| Compound | Functional | Remark | Result |
|---|---|---|---|
| cubic Sc4C3(110) on top of cubic ZnGa2O4(100) | ML-r2SCAN+rVV10 with HSE06 band edges | - | valence band lineup (Sc4C3 measured from ZnGa2O4) 4.03 eV |
| amorphous gallium-arsenic-tellurium (16 at.% Ga, 6 at.% As and 78 at.% Te) | ML-r2SCAN+rVV10 | a learned potential made the glass | volumetric mass density 5.51 g/cm3 |